Q: What does ML-r²SCAN give for the LaIr₅/AlAs(110) interface?
A: The interfacial energy γ is -0.33 J/m^2.

Q: What does ML-r²SCAN give for the HfRh₃/BP(110) interface?
A: The interfacial energy γ is 1.02 J/m^2.

Task: estimate the ML-r²SCAN result for the Rh₂Si/c-BN(110) interface.
Answer: interfacial energy γ 3.85 J/m^2

Task: estimate the ML-r²SCAN result for YNi on Si(001).
Answer: interfacial energy γ -0.92 J/m^2

Task: estimate the ML-r²SCAN result for Ti3AlC2 on diamond(001).
Answer: interfacial energy γ 0.84 J/m^2

Q: What does ML-r²SCAN give for TiAl on SiGe(110)?
A: The interfacial energy γ is 0.36 J/m^2.

Task: estimate the ML-r²SCAN result for Tm on AlN(000-1).
Answer: interfacial energy γ 0.18 J/m^2

Task: estimate the ML-r²SCAN result for the ScAs/3C-SiC(100) interface.
Answer: interfacial energy γ 2.31 J/m^2

Task: estimate the ML-r²SCAN result for the RhPb₂/GaAs(100) interface.
Answer: interfacial energy γ 0.61 J/m^2

Task: estimate the ML-r²SCAN result for the PtBi/GaSb(100) interface.
Answer: interfacial energy γ 0.31 J/m^2

Q: What does ML-r²SCAN give for the Cr₃Si/InAs(100) interface?
A: The interfacial energy γ is 1.92 J/m^2.

Q: What does ML-r²SCAN give for the LaZn₅/O-terminated diamond(110) interface?
A: The interfacial energy γ is -1.10 J/m^2.

Task: estimate the ML-r²SCAN result for the Hf₂Cu/6H-SiC(0001) interface.
Answer: interfacial energy γ 0.99 J/m^2

Q: What does ML-r²SCAN give for the TaMoN/GaN(0001) interface?
A: The interfacial energy γ is -0.23 J/m^2.

Q: What does ML-r²SCAN give for Ta5B6 on H-terminated diamond(001)?
A: The interfacial energy γ is 3.22 J/m^2.

Q: What does ML-r²SCAN give for the W/ZnO(0001̄) interface?
A: The interfacial energy γ is -0.02 J/m^2.